Output of a DFT surrogate (not calculations)

Formula & Space group & System & Functional & Remark & Result \\
\hline
Gd$_{3}$BiO$_{6}$ & R-3 & - & ML-r2SCAN & - & hole polaron binding energy 277 meV \\
ordered Ba$_{1.5}$Sr$_{0.5}$Cu & C2/m & - & ML-r2SCAN & - & absorption cross section per unit volume of a small sphere in water from 400 to 700 nm 45 μm²/μm³ \\
GePd$_{7}$S$_{16}$ & Cm & - & ML-r²SCAN+D4 & - & volume 19 Å3/atom \\
Pr$_{2}$Co$_{3}$Ru & R-3m & - & ML-r2SCAN & - & best-axis ρλ 17 ×10⁻¹⁶ Ω m² \\
La3Ti6ZnGa3Ge3 & P4/mbm & - & ML-r2SCAN & - & Pugh ratio (K/G) 1.7 \\
Y$_{3}$CrSe$_{6}$ & Pnnm & - & ML-r²SCAN+rVV10 shifted to the HSE06 gap & - & optical birefringence at 589 nm 0.3 \\
LuTi$_{5}$Te$_{2}$N$_{6}$ & I4/mmm & - & ML-r2SCAN & - & Poisson ratio 0.24 \\
KBaYSi$_{2}$O$_{7}$ & P2$_{1}$/c & F substitutional on O, in the growth that favours it most & ML-r²SCAN with HSE06 band edges & further charges may be stable & charge-state -1 formation energy (E$_{F}$ at the VB maximum) 7.5 eV \\